Surrogate-model predictions

{"formula": "Fm-3m Th(111) on P213 PtAl(111)", "xc": "ML-r2SCAN+rVV10", "ideal work of separation (W_sep) [J/m²]": 3.82}
{"formula": "P63/mmc V2AlC(10-10) on Cmcm ZrSi(111)", "xc": "ML-r2SCAN+rVV10", "ideal work of separation (W_sep) [J/m²]": 2}